Estimates for ideal, clean interfaces

{"formula": "Sm₂O₂S (011̄1) covered by TmTl (110)", "xc": "surrogate r²SCAN+rVV10", "remark": "this method failed a lab check: work of separation", "work of separation W_sep [J/m^2]": 1.62}
{"formula": "MoB₂ (101̄4) covered by Mo (111)", "xc": "surrogate r²SCAN+rVV10", "work of separation W_sep [J/m^2]": 4.04}
{"formula": "KNO₃ (112̄0) covered by Rh (100)", "xc": "surrogate r²SCAN+rVV10", "remark": "this method failed a lab check: work of separation", "work of separation W_sep [J/m^2]": 0.77}
{"formula": "NaBr (110) covered by Al (110)", "xc": "surrogate r²SCAN+rVV10", "remark": "this method failed a lab check: work of separation", "work of separation W_sep [J/m^2]": 0.32}